Surrogate-model predictions

ML-estimated HSE06 run on monoclinic HfO2, Cd on Hf's site next to Mg on Hf's site finished: binding energy for E_F pinned at mid-gap = -0.69 eV
estimated r2SCAN run on C (space group Fd-3m), Ag(i) in the +1 charge state, diamond-cubic finished: migration barrier = 0.73 eV